Machine-learning estimates, not calculations

ML-estimated HSE06 gives C occupying one Ga site in the first coordination shell of an interstitial Li atom in wurtzite GaN a neutral-state association energy of 0.95 eV.
surrogate HSE06 predicts that a nearest-neighbor pair of nitrogen replacing an oxygen atom and bromine at an oxygen site in Hf0.5Zr0.5O2 in hafnia's polar orthorhombic form, with Hf and Zr in alternate (001) planes has a pair binding energy (Br_O(+1) + N_O(+5) → Br_O–N_O(+6)) of -0.13 eV.
surrogate HSE06 predicts that the nearest-neighbour configuration of a single N interstitial and the V_Si defect in silicon has a binding energy (positive if they attract) (Fermi level at the conduction band's bottom) of 2.32 eV.
surrogate HSE06 predicts that a complex of an arsenic atom occupying an oxygen site and carbon in place of one aluminum atom in α-Al2O3 [R-3c] has a pair binding energy (As_O(-1) + C_Al(+1) → As_O–C_Al(0)) of 3.78 eV.
ML-HSE06 predicts that Ta on In's site next to Zr on In's site in bixbyite In2O3 [Ia-3] has an energy gain upon Ta_In(+2) + Zr_In(+1) → Ta_In–Zr_In(+3) of -0.57 eV.
ML-HSE06 predicts that the Ga-on-P substitution directly beside Cd substituting for In in zinc-blende InP [F-43m] has a binding energy of the +1 complex of 1.16 eV.